Predictions of a model fitted to DFT (not calculations)

Calculations on a (1 0 0) slab of Nb<sub>3</sub>W<sub>2</sub>P<sub>3</sub>C in C2/m, #12 with ML-r2SCAN+rVV10 yield an electron work function of 4.74 eV.
With ML-r2SCAN+rVV10, we obtain for Pt<sub>2</sub>SnS<sub>6</sub> in C2/m, #12 a hole mass of 1.16 m_0.
With ML-DD-r2SCANH with spin-orbit coupling, we obtain for Lu<sub>2</sub>Mg<sub>2</sub>O<sub>5</sub> in Cmcm, #63 an estimated band-gap energy of 6.69 eV.
Calculations on Ba6La12Bi3Te4Au5 in R-3m with ML-r2SCAN meta-GGA yield a bulk resistivity at room temperature of 144 μΩ cm.